Note: every value here is a machine-learned estimate of the named method's result; none was calculated or measured. Some random noise has been added.

Modelling the As–Na complex (As_{O}–Na_{Ti}) in anatase (TiO2) with ML-predicted HSE06, one finds that the binding energy (positive if they attract) (between neutral defects) is about 3.60 eV.
In ML-predicted HSE06, the complex binding energy (energy released on pairing) for neutral defects associated with substitutional Br on the S site next to substitutional Ru on the Zn site (BrS–RuZn) in cubic zinc monosulfide is 1.02 eV.
With the ML-predicted HSE06 functional, the E_bind for neutral pair from neutral constituents (positive means attraction) for the phosphorus–bismuth complex (P_Be–Bi_O) in wurtzite beryllium monoxide works out to 4.07 eV.
Result for a Li interstitial defect neighboring a Li-on-B substitution in zinc-blende BAs, ML-predicted HSE06 level, association energy (positive if bound) for neutral pair from neutral constituents: 1.9 eV.
For reference, the ML-predicted HSE06 binding energy (positive if they attract) (between neutral defects) for Ru on Ce's site next to interstitial B in ceria (CeO2) (Fm-3m) is about 2.6 eV.
Entry for interstitial Al next to interstitial Co in 2H-MoS2 (P63/mmc): ML-predicted HSE06 binding energy of the complex (energy released on pairing) for neutral defects = 0.7 eV.
Based on ML-predicted HSE06, the pair binding energy (neutral charge states, negative if unbound) for an empty Mo lattice site and a single carbon adatom on neighbouring sites in MoS₂ monolayer is estimated at about 2.49 eV.
With ML-predicted HSE06, the binding energy (positive if they attract) (between neutral defects) for H on Se's site next to interstitial Co in 2H-WSe2 (P63/mmc) is 1.19 eV.
ML-predicted HSE06 Eb (neutral defects, positive = bound) for a P(O)-Ca(Ge) pair in quartz-type GeO2: 5.58 eV.
In ML-predicted HSE06, the complex binding energy (isolated defects minus complex) for neutral defects associated with an Y substitutional on In neighboring an interstitial Na atom in zincblende indium monophosphide is 0.27 eV.
The table lists the ML-predicted HSE06 defect binding energy (pair and separate parts all uncharged, positive means bound) for the first-neighbour pair formed by the Ba_W substitutional defect and the As_W substitutional defect in WSe₂ monolayer as 1.0 eV.
The ML-predicted HSE06 prediction for the binding energy of the complex (neutral pair from neutral constituents, positive = bound) of bromine on a lattice site paired with the copper interstitial in cubic diamond (C) is 1.4 eV.
In ML-predicted HSE06, the association energy (isolated defects minus complex) for neutral pair from neutral constituents associated with a pair made of a cobalt dopant on a cerium site and a selenium dopant on an oxygen site in ceria (cerium(IV) oxide) (Fm-3m) is about 2.55 eV.
For hafnium-site bismuth paired with an oxygen vacancy defect in monoclinic hafnium oxide, the complex binding energy (neutral defects, positive if bound) expected from ML-predicted HSE06 is 2.1 eV.
The Eb (energy cost of separating the pair) for neutral pair from neutral constituents that ML-predicted HSE06 assigns to Ge on Hf's site next to Pt on Hf's site in HfZrO4 (Pc, an ordered alloy) is 0.8 eV.
